Calculated results with some random noise added

crystal  space group  case  functional  remark  result
4H-SiC  -  first-neighbour pair formed by substitutional Si on the C site and a vacant C site  approximate HSE06  Si_C–v_C can rearrange into a lower defect  binding energy of the pair in charge state 0 1.8 eV
β-Ga2O3  C2/m  substitutional Ge on the Ga sublattice paired with Zn on the Ga site  approximate HSE06  -  complex binding energy for total charge +1 0.32 eV
hafnon, HfSiO4  -  single B atom replacing Si in the first coordination shell of the P-on-Si substitution  approximate HSE06  -  binding energy of the 0 complex 0.69 eV
alpha-GaN  -  Be_Ga-Li_i pair  approximate HSE06  -  binding energy with pair and constituents neutral 3.72 eV
Hf0.5Zr0.5O2 in hafnia's polar orthorhombic form, with Hf and Zr in alternate (001) planes  -  O interstitial beside an O atom at an interstitial site  approximate HSE06  -  binding energy of the 0 complex 0.31 eV
alpha-quartz SiO2  P3221  Al_Si-C_Si complex  approximate HSE06  some electrons of C_Si(-2) may be the host's own; the host may rearrange around C_Si(-2)  Fermi-level-dependent binding energy at the conduction band's bottom 0.32 eV
wurtzite AlN  P63mc  Ca on the Al site paired with Li substituting for Al  approximate HSE06  the host may rearrange around Ca_Al–Li_Al(+2)  energy released by the reaction Ca_Al(+1) + Li_Al(+1) → Ca_Al–Li_Al(+2) 0.87 eV
rock-salt MgO  -  substitutional B on the Mg sublattice next to a H atom at an interstitial site  approximate HSE06  -  binding energy (positive if they attract) (B_Mg(+1) + H_i(+1) → B_Mg–H_i(+2)) 1.09 eV
C  Fd-3m  silicon atom occupying a carbon site beside phosphorus replacing a carbon atom  approximate HSE06  -  fixed-charge binding energy for P_C(0) + Si_C(0) + e⁻ → P_C–Si_C(-1) -1.15 eV
alpha-SnO  -  single Y atom replacing Sn as a nearest neighbour of substitutional Y on the Sn site  approximate HSE06  -  charge-neutral pair binding energy 0.35 eV
zinc-blende CdTe  F-43m  nearest-neighbour configuration of Ga substituting for Cd and one Ga atom in place of a host Cd atom  approximate HSE06  -  charge-neutral pair binding energy 0.24 eV